crystal	method	remark	per-atom formation energy [eV atom⁻¹]
amorphous Al43La30Si17Ti10 oxide	ML-r²SCAN	a learned potential made the glass	-3.3
amorphous S-Sb-Se (20 at.% Sb and 12 at.% Se, balance S)	ML-r²SCAN+D3	a learned potential made the glass	0.0
amorphous Te-Ge-Se (11 at.% Ge and 10 at.% Se, balance Te)	ML-r²SCAN+D3	a learned potential made the glass	0.1
amorphous Se-Si-Ge (21 at.% Si and 10 at.% Ge, balance Se)	ML-r²SCAN+D3	a learned potential made the glass	-0.3
amorphous Ge52S31Te17	ML-r²SCAN+D3	a learned potential made the glass	-0.1
amorphous S80Ta15Ti5 oxide	ML-r²SCAN	a learned potential made the glass	-2.1
amorphous Se-As-Sb-Si (13 at.% As, 12 at.% Sb and 6 at.% Si, balance Se)	ML-r²SCAN+D3	a learned potential made the glass	-0.1
amorphous Ge26Sb18As4Se52	ML-r²SCAN+D3	a learned potential made the glass	-0.1
amorphous lanthanum aluminum silicon tantalum oxide (Al/(La+Al+Si+Ta) = 0.28, Si/(La+Al+Si+Ta) = 0.13, Ta/(La+Al+Si+Ta) = 0.1)	ML-r²SCAN	a learned potential made the glass	-3.4
non-crystalline Si₀.₇₉La₀.₂₁O₁.₉	ML-r²SCAN	a learned potential made the glass	-3.1
amorphous Si51Ti49 oxynitride with 12% N	ML-r²SCAN	a learned potential made the glass	-2.7
amorphous Si24Sb19Se57	ML-r²SCAN+D3	a learned potential made the glass	-0.3
amorphous gallium tantalum oxide (Ga₀.₈₃Ta₀.₁₇O₁.₆₇)	ML-r²SCAN	a learned potential made the glass	-2.4
amorphous silicon scandium oxide (Sc/(Si+Sc) = 0.4)	ML-r²SCAN	a learned potential made the glass	-3.2
amorphous Ga-S-Se (27 at.% S and 7 at.% Se, balance Ga)	ML-r²SCAN+D3	a learned potential made the glass	-0.5
amorphous Te-Si-S-Ga (20 at.% Si, 8 at.% S and 6 at.% Ga, balance Te)	ML-r²SCAN+D3	a learned potential made the glass	-0.1
amorphous Ge37Si8Ga9S40Se6	ML-r²SCAN+D3	a learned potential made the glass	-0.3
amorphous Ga18S55Se27	ML-r²SCAN+D3	a learned potential made the glass	-0.2
amorphous As36Ga8Se30Te26	ML-r²SCAN+D3	a learned potential made the glass	-0.1
amorphous TaAlON (19.7 at.% Ta, 14.8 at.% Al, 53.7 at.% O and 11.8 at.% N)	ML-r²SCAN	a learned potential made the glass	-2.6
amorphous S-As-Sn (10 at.% As and 7 at.% Sn, balance S)	ML-r²SCAN+D3	a learned potential made the glass	0.0
amorphous SiSrTaON (22.6 at.% Si, 8.8 at.% Sr, 5.1 at.% Ta, 57.2 at.% O and 6.4 at.% N)	ML-r²SCAN	a learned potential made the glass	-2.8
amorphous As18Sb16S66	ML-r²SCAN+D3	a learned potential made the glass	-0.1
amorphous Al55Sc24Mg21 oxide	ML-r²SCAN	a learned potential made the glass	-3.2
amorphous Ge30Ga8Se49Te13	ML-r²SCAN+D3	a learned potential made the glass	-0.2
amorphous Se-Ga-Si (18 at.% Ga and 6 at.% Si, balance Se)	ML-r²SCAN+D3	a learned potential made the glass	-0.3
amorphous lanthanum silicon aluminum oxide (Si/(La+Si+Al) = 0.34, Al/(La+Si+Al) = 0.23)	ML-r²SCAN	a learned potential made the glass	-3.4
amorphous Al53Si35Sr12 oxynitride with 22% N	ML-r²SCAN	a learned potential made the glass	-2.6
amorphous lanthanum aluminum silicon oxide (Al/(La+Al+Si) = 0.26, Si/(La+Al+Si) = 0.14)	ML-r²SCAN	a learned potential made the glass	-3.5
amorphous As25Ge17S58	ML-r²SCAN+D3	a learned potential made the glass	-0.2
amorphous Se-Ge-Sb-Ga (12 at.% Ge, 12 at.% Sb and 12 at.% Ga, balance Se)	ML-r²SCAN+D3	a learned potential made the glass	-0.3
amorphous gallium strontium tantalum silicon oxide (Sr/(Ga+Sr+Ta+Si) = 0.32, Ta/(Ga+Sr+Ta+Si) = 0.2, Si/(Ga+Sr+Ta+Si) = 0.09)	ML-r²SCAN	a learned potential made the glass	-2.8